{"formula": "Rh", "sg": "Fm-3m", "case": "dilute Ti solute", "xc": "ML-r2SCAN meta-GGA", "solution energy relative to the elemental solute [eV]": -2.68}
{"formula": "a-Se-As-Si (36 at.% As and 23 at.% Si, balance Se)", "xc": "ML-r2SCAN meta-GGA", "remark": "a learned potential made the glass", "static relative permittivity ε_r": 8.4}
{"formula": "TiGa3H16C14O2", "sg": "P2_1", "xc": "ML-r2SCAN+rVV10", "effective mass (holes) [m₀]": 17.3}
{"formula": "CaRhF6", "sg": "P-1", "case": "(01-1) surface, from the bulk band edges", "xc": "ML-r2SCAN meta-GGA", "IP [eV]": 8.16}
{"formula": "La2CoRh3Si4 (lanthanum cobalt rhodium silicide)", "sg": "P-4m2", "case": "neutral Co monovacancy (VCo), Co-rich", "xc": "ML-r2SCAN meta-GGA", "ΔE_f [eV]": 1.33}
{"formula": "RbRu2As2", "sg": "I4/mmm", "case": "(114) surface", "xc": "ML-RPBE", "adsorption energy of OOH calculated with the RPBE functional [eV]": 2.91}
{"formula": "BaSr7Ge4 (barium strontium germanide)", "sg": "Immm", "case": "Sr monovacancy (VSr)", "xc": "ML-r2SCAN with HSE06 band edges", "remark": "further charges may be stable", "(−/0) thermodynamic transition level above the valence band edge [eV]": 0.05}
{"formula": "Al0.6875Ga0.3125As0.5625P0.4375/In0.25Ga0.75As0.3125Sb0.6875 (substrate: Al0.5Ga0.5P(110))", "xc": "ML-HSE06 with spin–orbit coupling", "remark": "this method failed a lab check", "valence band offset (Al0.6875Ga0.3125As0.5625P0.4375 relative to In0.25Ga0.75As0.3125Sb0.6875) [eV]": -1.68}
{"formula": "MoB/ZnS(001) interface", "xc": "ML-r2SCAN with HSE06 band edges", "remark": "this method failed a lab check", "Schottky barrier to the conduction band [eV]": 1.34}
{"formula": "Mg9Cd3P8", "sg": "P21/c", "xc": "ML-r2SCAN meta-GGA", "average linear thermal expansivity at T = 300 K [×10⁻⁶ K⁻¹]": 13.2}
{"formula": "Pt", "sg": "R-3m", "case": "dilute Ti solute", "xc": "ML-r2SCAN+rVV10", "solution energy relative to the elemental solute [eV]": -3.98}
{"formula": "LiGe2P3(010) surface", "sg": "Cmc2_1", "xc": "ML-r2SCAN meta-GGA", "IP [eV]": 5.36}